Estimated by a model fitted to DFT

| Formula | Space group | System | Functional | Pair binding energy (Mg_Hf(-2) + W_Hf(+1) → Mg_Hf–W_Hf(-1)) [eV] |
|---|---|---|---|---|
| HfO2 | Pca21 | W replacing a Hf atom beside Mg at a Hf site | ML-HSE06 | 0.56 |